crystal & symmetry & functional & remark & result \\
\hline
Ga9MoMg2 & R3m, rhombohedral & ML-r²SCAN & - & plasma energy 3.75 eV \\
In0.1875Al0.8125P/In0.125Al0.6875Ga0.1875As interface, strained to AlAs0.75Sb0.25 (001) & - & ML-HSE06 + SOC & this method failed a lab check & CBM of In0.125Al0.6875Ga0.1875As relative to In0.1875Al0.8125P 0.43 eV \\